| crystal | space group | system | method | result |
|---|---|---|---|---|
| Ta | Im-3m | dilute Zn solute | ML-r²SCAN | enthalpy of dissolution of the solute from its elemental form 0.28 eV |
| Sc2Pd3Ir4 | #115 | - | ML-r²SCAN | elastic shear modulus 101 GPa |